Neural-network predictions for materials that may not exist (not calculations).

Calculations on YRhS3 (P21, No. 4) with ML-r²SCAN yield a m*_DOS (electrons) of 1.51 m_0.
Calculations on Ni2MnTaO6 (P1, No. 1) with ML-r2SCAN+U yield a m*_DOS (electrons) of 4.2 m_0.
With ML-r2SCAN+rVV10, we obtain for Na5TaS4F2 (I4/m, No. 87) a m*_DOS (electrons) of 4.2 m_0.
Calculations on B2CrPuO8 (Pc, No. 7) with ML-r²SCAN yield a m*_DOS (electrons) of 10.3 m_0.
With ML-r²SCAN, we obtain for Na6NiF8 (Fm-3m, No. 225) a m*_DOS (electrons) of 8.7 m_0.
Calculations on Cr(O2)F4 (P-1, No. 2) with ML-r2SCAN+rVV10 yield a m*_DOS (electrons) of 11.2 m_0.
Calculations on Tl2CdTe4 (I-4, No. 82) with ML-r2SCAN+rVV10 yield a m*_DOS (electrons) of 0.109 m_0.
With ML-r2SCAN+rVV10, we obtain for CdLa2Se4 (C2/m, No. 12) a m*_DOS (electrons) of 0.94 m_0.